Surrogate-model predictions

orthorhombic Pt₂Ge₃(201) on a rhombohedral ScAlCO(011̄2) substrate by surrogate r²SCAN+rVV10 (remark: this method failed a lab check: work of separation) => W_sep 1.9 J m⁻²
tetragonal Hf₂Si(101) on a γ′-Cu₃Al(001) substrate by surrogate r²SCAN+rVV10 => W_sep 3.4 J m⁻²
hexagonal Ni₃N(0001) on a trigonal Pr₂O₂S(0001) substrate by surrogate r²SCAN+rVV10 (remark: this method failed a lab check: work of separation) => W_sep 1.7 J m⁻²
Pnma Pd3B(001) on Fm-3m Pt(111) by surrogate r²SCAN+rVV10 => W_sep 3.6 J m⁻²
P63/mmc Os(10-10) on P4/mbm Nb3B2(111) by surrogate r²SCAN+rVV10 => W_sep 6.2 J m⁻²
Pd(001) in contact with delafossite-structured PdCoO₂(011̄1) by surrogate r²SCAN+rVV10 (remark: this method has passed no lab check, and failed one on pairs that react) => W_sep 2.1 J m⁻²
Fm-3m AcH2(111) on C2/m TaTe2(20-1) by surrogate r²SCAN+rVV10 => W_sep 1.1 J m⁻²
P-31c Ti6O(0001) on P4bm Ba2TiSi2O8(100) by surrogate r²SCAN+rVV10 (remark: this method failed a lab check: work of separation) => W_sep 1.9 J m⁻²
Pnnm CuSe2(010) on P-4m2 CdZnTe2(100) [zincblende (110)] by surrogate r²SCAN+rVV10 (remark: this method failed a lab check: work of separation) => W_sep 0.3 J m⁻²
K(110) in contact with olivine-structured BeAl₂O₄(100) by surrogate r²SCAN+rVV10 (remark: this method failed a lab check: a work of adhesion's change between two substrates) => W_sep 1 J m⁻²
Ir(001) in contact with N-terminated ε-Fe2N-structured Ta₂N(112̄1) by surrogate r²SCAN+rVV10 (remark: this method has passed no lab check, and failed one on pairs that react) => W_sep 3.9 J m⁻²
hexagonal Ta₅N₆(101̄0) on a cubic HfRu(100) substrate by surrogate r²SCAN+rVV10 => W_sep 4.4 J m⁻²
β-WP₂(010) on a CrB-type NiB(111) substrate by surrogate r²SCAN+rVV10 => W_sep 1.6 J m⁻²
P63/mmc Ti2GaN(0001) on Pm-3m TmMg(100) by surrogate r²SCAN+rVV10 => W_sep 3.1 J m⁻²
cubic LiCl(100) on a pyrochlore Ca₂Nb₂O₇(110) substrate by surrogate r²SCAN+rVV10 => W_sep 0.6 J m⁻²
La(111) in contact with Ta-terminated ε-Fe2N-structured Ta₂N(101̄1) by surrogate r²SCAN+rVV10 (remark: this method has passed no lab check, and failed one on pairs that react) => W_sep 3.3 J m⁻²
rock-salt HoAs(100) on a cubic NaBr(100) substrate by surrogate r²SCAN+rVV10 (remark: this method failed a lab check: work of separation) => W_sep 0.8 J m⁻²
A15 Nb₃Te(110) on a tetragonal Si₃Ge(112) [diamond structure (110)] substrate by surrogate r²SCAN+rVV10 (remark: this method failed a lab check: work of separation) => W_sep 4.6 J m⁻²
Fm-3m Rh(100) on R-3m Sr3P2O8(0001) by surrogate r²SCAN+rVV10 (remark: this method failed a lab check: work of separation) => W_sep 0.7 J m⁻²
Ni(001) on Ta-ended Ta2AlC(0001) (211 MAX structure) by surrogate r²SCAN+rVV10 (remark: this method has passed no lab check, and failed one on pairs that react) => W_sep 5.4 J m⁻²
hexagonal ScB₂(112̄0) on a hexagonal Cd(101̄0) substrate by surrogate r²SCAN+rVV10 => W_sep 2.2 J m⁻²
hexagonal Cd(0001) on a hexagonal Na₃Sb(0001) substrate by surrogate r²SCAN+rVV10 (remark: this method failed a lab check: work of separation) => W_sep 0.6 J m⁻²
α-Ti₃SiC₂(101̄2) on a rock-salt NaI(100) substrate by surrogate r²SCAN+rVV10 (remark: this method failed a lab check: work of separation) => W_sep 0.4 J m⁻²
TiSi₂(010) (Cmcm) on a cubic ZrRh₃(100) substrate by surrogate r²SCAN+rVV10 => W_sep 5.4 J m⁻²
marcasite-type OsSb₂(010) on a perovskite LaRhO₃(001) substrate by surrogate r²SCAN+rVV10 => W_sep 1.9 J m⁻²
cubic HoTl(110) on a cubic PbSe(100) substrate by surrogate r²SCAN+rVV10 (remark: this method failed a lab check: work of separation) => W_sep 1.2 J m⁻²
P4/mmm MnGa(001) on P42/mnm ZnF2(110) by surrogate r²SCAN+rVV10 (remark: this method failed a lab check: work of separation) => W_sep 1.5 J m⁻²
RuAl(110) in contact with FeSi-structured CoSi(110) by surrogate r²SCAN+rVV10 (remark: this method has passed no lab check, and failed one on pairs that react) => W_sep 3.8 J m⁻²
orthorhombic CrB(111) on a WC-type MoP(0001) substrate by surrogate r²SCAN+rVV10 => W_sep 5.3 J m⁻²
P4/mmm NbIr(100) on Pm-3m YbIn(110) by surrogate r²SCAN+rVV10 => W_sep 3.4 J m⁻²
Pnma NiGe(001) on Pm-3m Cu3Au(100) by surrogate r²SCAN+rVV10 => W_sep 2.9 J m⁻²
Pt(001) in contact with Mo-terminated cubic perovskite-structured SrMoO₃(001) by surrogate r²SCAN+rVV10 (remark: this method has passed no lab check, and failed one on pairs that react) => W_sep 2.6 J m⁻²